Properties predicted by machine learning

We ran ML-r²SCAN on La2ZrPt4Ga3 in P-4m2 and found that its plasmonic figure of merit −ε′/ε″ at 633 nm is 0.14. We ran ML-r2SCAN+rVV10 on Ca$_5$TeSe$_4$ in Immm and found that its vibrational zero-point energy is 27.3 meV per atom. When ScTi$_2$Ni$_2$ in P4/mbm is calculated with ML-r²SCAN, the R$_{min}$ at the reflectivity dip is 47.7 %. We ran ML-HSE06 on Rb$_4$Mn$_2$O$_5$ in Fddd and found that its normal-incidence reflectance below the band gap is 0.081. When Sr3MgMo3O7 in R-3 is calculated with ML-r2SCAN+U, the maximum magnetic moment on an individual atom is 1.25 μ_B. When Ca$_3$La$_3$Cr$_2$Co$_2$N$_5$ in I4/mmm is calculated with ML-r²SCAN, the (ρλ)_max (worst transport axis) is 276 ×10⁻¹⁶ Ω m². We ran ML-r²SCAN on Ba$_3$Ti$_6$Al$_3$Ge$_7$Mo$_2$C$_4$ in Cmmm and found that its volume-normalised absorption cross-section of a small spherical particle in water over 400–700 nm is 12.8 μm²/μm³. We ran ML-r2SCAN + SOC on C$_4$H$_{11}$NO$_2$S in Pmn2$_1$ and found that its spin-orbit-induced spin splitting in the conduction band is 0.0 meV. When LiTl2MgCl5 in Cmc21 is calculated with ML-r2SCAN+rVV10 shifted to the HSE06 gap, the optical absorption coefficient for vertical transitions at a wavelength of 589 nm is 0.0 per μm. When HgSiMoO$_6$ in P312 is calculated with ML-r2SCAN shifted to the HSE06 gap, the n$_o$(589 nm) is 2.47. We ran ML-r²SCAN on SrAuSc in Cmm2 and found that its interband ε$_2$ at 1 eV is 25.8. When a Gd$_2$WO$_6$(001) slab in P2$_1$2$_1$2$_1$ is calculated with ML-r²SCAN, the mean tensile surface stress (τ$_{11}$ + τ$_{22}$)/2 is 0.32 N/m.